At the ML-r2SCAN+rVV10 and r2SCAN level, Ga3AsTeS2 (Cm) shows a maximum e<sub>33</sub> over all directions of 0.31 C/m2. At the ML-r2SCAN and HSE06 level, RbLiMgB<sub>4</sub>H<sub>16</sub> (No. 41) shows a maximum e<sub>33</sub> over all directions of 0.05 C/m2. At the ML-r²SCAN level, Al<sub>5</sub>P<sub>3</sub>Se<sub>3</sub> (No. 25) shows a maximum e<sub>33</sub> over all directions of 0.19 C/m2. According to ML-r2SCAN and HSE06, strontium niobium oxide (Sr<sub>3</sub>NbO<sub>7</sub>) (No. 20) has a maximum e<sub>33</sub> over all directions of 0.09 C/m2. At the ML-r²SCAN level, HYMgWO<sub>6</sub> (No. 4) shows a maximum e<sub>33</sub> over all directions of 0.77 C/m2. At the ML-r²SCAN level, Li<sub>5</sub>SiP<sub>3</sub> (No. 9) shows a maximum e<sub>33</sub> over all directions of 0.41 C/m2. According to ML-r2SCAN+rVV10 and r2SCAN, SrNb<sub>2</sub>F<sub>12</sub> (No. 1) has a maximum e<sub>33</sub> over all directions of 0.12 C/m2. At the ML-r2SCAN+U and HSE06 level, titanium vanadium oxide (TiV<sub>3</sub>O<sub>8</sub>) (No. 43) shows a maximum e<sub>33</sub> over all directions of 0.50 C/m2. At the ML-r²SCAN level, ZnCo<sub>2</sub>SiTeS<sub>3</sub> (No. 25) shows a maximum e<sub>33</sub> over all directions of 0.17 C/m2. According to ML-r2SCAN+U and HSE06, Zn<sub>2</sub>Sb<sub>3</sub>O<sub>8</sub> (No. 1) has a maximum e<sub>33</sub> over all directions of 1.73 C/m2. At the ML-r²SCAN level, SiHg<sub>2</sub>S<sub>3</sub> (No. 43) shows a maximum e<sub>33</sub> over all directions of 0.52 C/m2. At the ML-r2SCAN and PBEsol+U level, CH4CoAs3S6 (R3) shows a maximum e<sub>33</sub> over all directions of 0.24 C/m2. At the ML-r²SCAN level, CaZn2CrN4 (Pmn21) shows a maximum e<sub>33</sub> over all directions of 0.84 C/m2. According to ML-r²SCAN, Li2ZnSiSe3S (Cm) has a maximum e<sub>33</sub> over all directions of 0.17 C/m2. According to ML-r2SCAN+rVV10 and r2SCAN, Rb2In2Te3S (C2) has a maximum e<sub>33</sub> over all directions of 0.19 C/m2. According to ML-r²SCAN, YLaLi<sub>2</sub>Sr<sub>2</sub>S<sub>7</sub> (No. 111) has a maximum e<sub>33</sub> over all directions of 0.27 C/m2. At the ML-r²SCAN level, zinc beryllium sulfide (Zn<sub>3</sub>BeS<sub>4</sub>) (No. 121) shows a maximum e<sub>33</sub> over all directions of 0.07 C/m2. According to ML-r2SCAN+rVV10 and r2SCAN, Al<sub>2</sub>MgTe<sub>2</sub>S<sub>2</sub> (No. 5) has a maximum e<sub>33</sub> over all directions of 0.23 C/m2. According to ML-r²SCAN, Cs2PaSe3 (P6222) has a maximum e<sub>33</sub> over all directions of 0.10 C/m2. At the ML-r2SCAN+rVV10 and r2SCAN level, mercury beryllium selenide (HgBe<sub>4</sub>Se<sub>5</sub>) (No. 160) shows a maximum e<sub>33</sub> over all directions of 0.26 C/m2. According to ML-r²SCAN, MgZn3B2Se7 (P-43m) has a maximum e<sub>33</sub> over all directions of 0.08 C/m2. According to ML-r²SCAN, Sr2YGaTe5 (Cmc21) has a maximum e<sub>33</sub> over all directions of 0.23 C/m2. According to ML-r²SCAN, GaAl3Sb4 (P-43m) has a maximum e<sub>33</sub> over all directions of 0.13 C/m2. According to ML-r2SCAN+U and HSE06, FeBa<sub>3</sub>SeO<sub>7</sub> (No. 107) has a maximum e<sub>33</sub> over all directions of 1.18 C/m2.